Co2MoSe4 (space group C2/m) by ML-r2SCAN+rVV10 => formation energy per atom -0.38 eV atom⁻¹
SiGe (Ge content 96.875%)/In0.5Al0.1875Ga0.3125P interface (substrate: Ge(001)) by ML-HSE06 + spin-orbit coupling (remark: this method failed a lab check) => VBO (Si0.03125Ge0.96875 relative to In0.5Al0.1875Ga0.3125P) 1.07 eV
Ag2HgGeTe2S2 (space group C2), N on S's site by ML-r2SCAN+rVV10 with HSE06 band edges (remark: further charges may be stable) => (0/-1) acceptor level above the valence band 0.11 eV
Ti2Pd/InAlP2(001) stack by ML-r²SCAN => interface energy per unit area -0.27 J/m^2